{"formula": "OsSi4P4", "sg": "P1", "case": "missing osmium atom", "xc": "ML-r2SCAN with HSE06 band edges", "remark": "further charges may be stable", "charge-state transition level (0/-) referenced to the VBM [eV]": 1.34}